Neural-network predictions for materials that may not exist (not simulated directly).

We ran ML-r2SCAN+rVV10 on a GaSiCN(013) slab [I212121] and found that its VBM depth below vacuum is 5.31 eV.

When a Th3CeO8(101) slab [Pmmm] is calculated with ML-r2SCAN+rVV10, the VBM depth below vacuum is 6.11 eV.

When the (110) surface of Ti3MoN6 [Cmc21] is calculated with ML-r2SCAN, the VBM depth below vacuum is 5.97 eV.

We ran ML-r2SCAN on an Au2BaP4(103) slab [Fddd] and found that its VBM depth below vacuum is 4.23 eV.

We ran ML-r2SCAN on a ZrCa4N4(-113) slab [P-1] and found that its VBM depth below vacuum is 2.52 eV.

We ran ML-r2SCAN on the (0001) surface of CsScMo2O8 [P-3m1] and found that its VBM depth below vacuum is 6.59 eV.

When a Lu2Ca2LiH11(010) slab [P-1] is calculated with ML-r2SCAN, the VBM depth below vacuum is 5.06 eV.

We ran ML-r2SCAN on the (011) facet of magnesium arsenate (Mg3(AsO4)2) [P21/c] and found that its VBM depth below vacuum is 7.74 eV.

We ran ML-r2SCAN on the (101) facet of lead sulfide (PbS) [P42/mmc] and found that its VBM depth below vacuum is 4.68 eV.

We ran ML-r2SCAN+rVV10 on the (100) surface of KRb7Ta24O48 [C2/m] and found that its VBM depth below vacuum is 2.31 eV.

When an YAgSe2(10-11) slab [R-3m] is calculated with ML-r2SCAN, the VBM depth below vacuum is 5.53 eV.

We ran ML-r2SCAN on a Ni2SrN2(100) slab [I41/amd] and found that its VBM depth below vacuum is 3.28 eV.

We ran ML-r2SCAN on a ZnNa4SeS2(001) slab [P-1] and found that its VBM depth below vacuum is 4.31 eV.

We ran ML-r2SCAN on an Al2CuNaS4(010) slab [Pmn21] and found that its VBM depth below vacuum is 4.56 eV.

When a HgAg3Zn2V3O12(011) slab [P21] is calculated with ML-r2SCAN, the VBM depth below vacuum is 6.32 eV.

We ran ML-r2SCAN+rVV10 on an IrZnSbTeS2(101) slab [P21] and found that its VBM depth below vacuum is 5.14 eV.

We ran ML-r2SCAN on the (0001) surface of GaSiAs [R3m] and found that its VBM depth below vacuum is 4.87 eV.

We ran ML-r2SCAN+U on a V4Co3Mg3O16(01-12) slab [R32] and found that its VBM depth below vacuum is 6.81 eV.

We ran ML-r2SCAN on the (11-20) surface of BaSr3Ca2Si2S6O4 [R3] and found that its VBM depth below vacuum is 4.46 eV.

We ran ML-r2SCAN on a CrCsTeO6(2-1-12) slab [P312] and found that its VBM depth below vacuum is 5.46 eV.

When a MnLi4H5(101) slab [I4/m] is calculated with ML-r2SCAN, the VBM depth below vacuum is 2.86 eV.

When the (001) surface of KBe4Sb3 [P4/mmm] is calculated with ML-r2SCAN, the VBM depth below vacuum is 1.55 eV.

We ran ML-r2SCAN+rVV10 on the (110) surface of Rb4HfTe4 [P42/nmc] and found that its VBM depth below vacuum is 4.34 eV.

We ran ML-r2SCAN on the (123) facet of magnesium metaborate (MgB2O4) [I-4] and found that its VBM depth below vacuum is 7.14 eV.

We ran ML-r2SCAN on a PtPbS(210) slab [P213] and found that its VBM depth below vacuum is 4.62 eV.

We ran ML-r2SCAN+rVV10 on a Sr2SiSe4(001) slab [Pnma] and found that its VBM depth below vacuum is 5.05 eV.

When a CePbS3(11-20) slab [P63cm] is calculated with ML-r2SCAN, the VBM depth below vacuum is 5.43 eV.

When the (001) surface of Ag2MgHfTe4 [I-42m] is calculated with ML-r2SCAN, the VBM depth below vacuum is 5.74 eV.

We ran ML-r2SCAN on the (110) facet of lutetium stannate (Lu2Sn2O7) [Fd-3m] and found that its VBM depth below vacuum is 5.39 eV.

When a Mn7Y8CaO20(101) slab [C2/m] is calculated with ML-r2SCAN+U, the VBM depth below vacuum is 4.04 eV.

We ran ML-r2SCAN+rVV10 on a SbTeRu(20-1) slab [C2/m] and found that its VBM depth below vacuum is 4.79 eV.

We ran ML-r2SCAN+U on a Mg2Na9KBF17(021) slab [P2] and found that its VBM depth below vacuum is 6.72 eV.